Machine-learning estimates, not calculations

We ran surrogate r2SCAN+rVV10 on tetragonal TaAs(101) on top of cubic BAs(111)A (remark: this method failed a lab check: work of separation) and found that its ideal work of separation (W$_{sep}$) is 2.37 J m-2.
We ran surrogate r2SCAN+rVV10 on Pm-3m ThTe(111) on Fm-3m AcH2(111) and found that its ideal work of separation (W$_{sep}$) is 1.14 J m-2.
We ran surrogate r2SCAN+rVV10 on Pnma ZrPtGe(100) on Fm-3m Au(111) and found that its ideal work of separation (W$_{sep}$) is 3.28 J m-2.
When C15 MgCu$_{2}$(110) on top of cubic ZrN(100) is calculated with surrogate r2SCAN+rVV10, the ideal work of separation (W$_{sep}$) is 2.2 J m-2.